ML-DFT-r2SCAN gives a neutral In vacancy in monoclinic Sr7In2Se6F8 in C2/m, monoclinic (at the In-rich extreme) a defect formation energy of 3.18 eV.

ML-DFT-r2SCAN gives c-BN(001) contacted by EuSi2 an interface energy of 3.30 J/m².

ML-r2SCAN+rVV10 gives amorphous Sb22In8Te70 (remark: a learned potential made the glass) a density of 5.86 g/cm³.

ML-r2SCAN+rVV10 gives cubic NaAl5Se8 in F-43m, cubic an energy of formation of -0.99 eV per atom.

ML-r2SCAN+rVV10 predicts that the (10-1) surface plane of monoclinic Y5TeAsSe4 in C2/m, monoclinic has a work function of 3.11 eV.

ML-r2SCAN+rVV10 predicts that triclinic I10H14Cl6N4Sn in P-1, triclinic has an energy of formation of -0.46 eV per atom.

ML-r2SCAN+rVV10 with HSE06 band edges gives Fm-3m HgF2(100) on I-42d CdSnAs2(100) a valence offset (film less substrate) of -2.24 eV.

ML-DFT-r2SCAN predicts that Cu5Pd2S7 in C2 has a plasma frequency of 2.35 eV.

ML-DFT-r2SCAN predicts that HfSc6Au in P4/mmm has an energy of formation of -0.15 eV per atom.

ML-PBEsol+U predicts that tetragonal LaPaO4 in I4_1/amd, tetragonal has an electronic permittivity of 5.49.

ML-HSE06 + SOC gives the In0.25Al0.1875Ga0.5625As/In0.0625Al0.8125Ga0.125As interface on GaAs(001) (remark: this method failed a lab check) an electron barrier from the first layer into the second of 0.22 eV.

ML-DFT-r2SCAN predicts that tetragonal Na2InBO4 in I-4, tetragonal has a hole mass of 4.8 m_e.